| crystal | symmetry | case | theory | remark | result |
|---|---|---|---|---|---|
| hexagonal praseodymium hydroxide | - | - | ML-DFT-r2SCAN | - | effective hole mass 1.26 m_e |
| Li3Sn2ClF6 | P3 | - | ML-DFT-r2SCAN | without LO-TO splitting | highest-frequency Γ mode without LO–TO splitting 537 cm^-1 |
| LiIn3As2Se2 | P-4m2, tetragonal | (112) facet | ML-r²SCAN+rVV10 | - | IP 5.46 eV |
| Si0.375Ge0.5625Sn0.0625/Si0.6875Ge0.1875Sn0.125 on Si0.75Ge0.25(001) | - | - | ML-HSE06 + SOC | this method failed a lab check | conduction-band offset (Si0.6875Ge0.1875Sn0.125 minus Si0.375Ge0.5625Sn0.0625) -0.16 eV |
| Na2HgCd2Te4 | C2/c, monoclinic | temperature: 300 | ML-DFT-r2SCAN | - | lattice contribution to the thermal conductivity at room temperature (directional average, single isotope per element, r2SCAN + BTE) 0.319 W/m-K |
| KAlSb4 | Pnma | (101) surface | ML-DFT-r2SCAN | - | surface energy σ 0.43 J/m2 |
| GdNi2Sb2 | P-4m2, tetragonal | neutral vacant Ni site, at the Ni-rich extreme | ML-DFT-r2SCAN | - | ΔE_f 0.19 eV |
| monolayer MoS2 on VS2 | - | - | ML-r²SCAN+rVV10 | - | rigid work of separation 0.33 J/m2 |
| BaNi2P2 | I4/mmm | (101) surface | ML-DFT-r2SCAN | - | workfunction 4.14 eV |
| amorphous SiO2/HfO2 with a mixed-oxide dipole layer (75% Y, 25% Sr) | - | - | ML-DFT-r2SCAN | a learned potential made the glass; this method failed a lab check; the HfO2 is largely crystalline | V_t shift -0.636 V |
| Tm3B5O12 | Pmna, orthorhombic | F on the O site, under the most favorable growth conditions for the defect | ML-r²SCAN with HSE06 band edges | further charges may be stable | energy of defect formation with the Fermi level at the gap centre 0.42 eV |
| In4Pd | I4/mmm, tetragonal | (110) facet | an ML model of the study of adsorption in HSE06+D4 (starting from r²SCAN's structures) | - | ΔE_ads of N (HSE06-D4) 1.37 eV |
| Mg5Zn4In2Te9S3 | C2/m, monoclinic | temperature: 300 | ML-r²SCAN+rVV10 | - | lattice contribution to the thermal conductivity at room temperature (directional average, single isotope per element, r2SCAN + BTE) 3.13 W/m-K |
| interface between Ti3Ga and InAlAs2(110) | - | - | ML-r²SCAN with HSE06 band edges | this method failed a lab check | electron Schottky barrier 0.35 eV |
| Ba3Ni | Pnma | - | ML-DFT-r2SCAN | without LO-TO splitting | highest-frequency Γ mode without LO–TO splitting 139 cm^-1 |
| film of Pa(110) (I4/mmm) on Cs2O(0001) (R-3m) | - | - | ML-r²SCAN+rVV10 with HSE06 band edges | this method failed a lab check | electron Schottky barrier 1.57 eV |
| film of Nb5N6(10-12) (P6_3/mcm) on PbTi3O7(100) (P2_1/m) | - | - | ML-r²SCAN+rVV10 with HSE06 band edges | this method failed a lab check | electron Schottky barrier 0.36 eV |
| β-AlGaO3/β-Al0.25In0.25Ga1.5O3 heterojunction on a (010) β-In0.25Ga1.75O3 substrate | - | - | an ML model of a dielectric-dependent hybrid + SOC | this method failed a lab check | conduction-band offset (β-Al0.25In0.25Ga1.5O3 minus β-AlGaO3) -1.00 eV |
| IrTa deposited on a-SiO2 | - | - | ML-DFT-r2SCAN | a learned potential made the glass | unrelaxed work of adhesion 1.84 J/m2 |
| LaAl0.25Y0.75O3/Ca0.5Pb0.5HfO3 on KTaO3(001) | - | - | an ML model of a dielectric-dependent hybrid + SOC | this method failed a lab check | conduction-band offset (Ca0.5Pb0.5HfO3 minus LaAl0.25Y0.75O3) -1.50 eV |
| interface between MoRh3 and AlN(0001) | - | - | ML-r²SCAN with HSE06 band edges | this method failed a lab check | electron Schottky barrier 3.29 eV |
| CaGa2SiAs4 | I-42m, tetragonal | (110) facet, from the bulk band edges | ML-DFT-r2SCAN | - | IP 4.44 eV |
| Mg4Fe3NiS8 | I4_132, cubic | - | ML-HSE06 with spin-orbit coupling where it matters, averaged at 300 K, over all directions | - | avg. m_h* at the HSE06 level 3.21 m_e |
| a-GeAsTeS (atomic ratio Ge:As:Te:S = 46:5:24:25) | - | - | ML-r²SCAN with HSE06's shift | a learned potential made the glass; this method failed a lab check | predicted Tauc gap 0.57 eV |